Ag2GeO3 (Cmc21) by ML-r2SCANh => total (electronic + ionic) dielectric constant 11
Rb$_{3}$(NH$_{3}$)$_{4}$F$_{3}$ (I$\bar{4}$3d) by ML-r²SCAN => total (electronic + ionic) dielectric constant 6.0
Gd(HPbO$_{2}$)$_{3}$ (R3m) by ML-r2SCAN+U and HSE06 => total (electronic + ionic) dielectric constant 23
RbHCl$_{2}$ (P2) by ML-r2SCAN and r2SCAN+rVV10 => total (electronic + ionic) dielectric constant 5.4
SN$_{2}$ (P4/nmm) by ML-r²SCAN => total (electronic + ionic) dielectric constant 4.9
YFeTeO6 (P-1) by ML-r2SCAN+U and HSE06 => total (electronic + ionic) dielectric constant 14
AgTiVO$_{5}$ (Pnma) by ML-r2SCAN+U and HSE06 => total (electronic + ionic) dielectric constant 20
Sr2BSi3O5N3 (R3) by ML-HSE => total (electronic + ionic) dielectric constant 9
BaSrMg$_{2}$Sb$_{2}$O (I4mm) by ML-r2SCAN and r2SCAN+rVV10 => total (electronic + ionic) dielectric constant 17
CaK2S2 (P-3m1) by ML-r²SCAN => total (electronic + ionic) dielectric constant 9
LaOI (R-3m) by ML-r²SCAN => total (electronic + ionic) dielectric constant 11
Al7O2F17 (C2/c) by ML-r²SCAN => total (electronic + ionic) dielectric constant 5.3
CaAl$_{2}$O$_{4}$ (Fd$\bar{3}$m) by ML-r²SCAN => total (electronic + ionic) dielectric constant 11
K6Ge2O7 (P21/c) by ML-r²SCAN => total (electronic + ionic) dielectric constant 8
Ni3Mo4O15 (C2/m) by ML-PBEsol+U => total (electronic + ionic) dielectric constant 9
PaScBa2O6 (C2/m) by ML-r²SCAN => total (electronic + ionic) dielectric constant 25